These calculated values have been blurred a little, so none is exact.

If approximate hybrid DFT (HSE06) is used for O on C's site next to Ti on Si's site in 4H-SiC (P63mc), the resulting transition level above valence band (+2/+1) is about 1.82 eV.
If approximate PBE0 is used for the Lu(Hf)–S(O) complex in monoclinic HfO₂ (remark: Lu_Hf–S_O(+7) may not be converged; the host may rearrange around Lu_Hf–S_O(+5); Lu_Hf–S_O(+5) may not be converged; a level of Lu_Hf–S_O may be missing), the resulting transition level above valence band (+7/+5) is about 0.73 eV.
Note that the approximate DFT (r2SCAN) transition level above valence band (+2/+1) for the Ca(Al)–Cuᵢ complex in alpha-Al₂O₃ is 0.71 eV.
The entry for N on O's site next to N on O's site in HfSiO4 (I41/amd) records the approximate PBE0 transition level above valence band (+1/0) as 3.21 eV.
If you need the transition level above valence band (+1/0) for C on N's site next to O on N's site in Si2N2O (Cmc21) (remark: C_N–O_N(0) has rearranged away from the named sites), approximate hybrid DFT (HSE06) gives about 1.63 eV.
For the Hf(Si)–V(O) complex in α-quartz O₂Si (remark: Hf_Si–v_O(+2) may not be converged), the transition level above valence band (+2/0) expected from approximate PBE0 is 3.57 eV.
For the Mg(Al)–V(N) complex in wurtzite AlN (#186), approximate hybrid DFT (HSE06) gives the transition level above valence band (0/-1) as about 4.70 eV.
If approximate hybrid DFT (HSE06) is used for In on Hf's site next to interstitial Cu in monoclinic HfO2 (P21/c) (remark: the host may rearrange around In_Hf–Cu_i(-2)), the resulting transition level above valence band (0/-2) is 5.28 eV.
The approximate DFT (r2SCAN) transition level above valence band (-2/-3) for the Be(Ga)–Cu(Ga) complex in zinc-blende AsGa is about 0.9 eV.
For reference, the approximate hybrid DFT (HSE06) transition level above valence band (+5/+4) for the C(O)–Cl(O) complex in corundum (Al₂O₃) (remark: C_O–Cl_O(+5) may not be converged; C_O–Cl_O(+4) may not be converged; the host may rearrange around C_O–Cl_O(+4); the host may rearrange around C_O–Cl_O(+5)) is about 0.7 eV.
With the approximate hybrid DFT (HSE06) functional, the transition level above valence band (0/-1) for the Al(Si)–B(Si) complex in HfO₄Si (#141) (remark: Al_Si–B_Si can rearrange into a lower defect) works out to about 1.3 eV.
In approximate DFT (r2SCAN), the transition level above valence band (+3/+1) associated with Sc on Ga's site next to interstitial Ga in wurtzite GaN (P63mc) (remark: Sc_Ga–Ga_i(+3) has rearranged away from the named sites; Sc_Ga–Ga_i(+1) has rearranged away from the named sites) is about 1.7 eV.
Within the approximate PBE0 approximation, the transition level above valence band (+1/0) for the P(Si)–Ti(Si) complex in β-N₄Si₃ takes the value 3.12 eV.
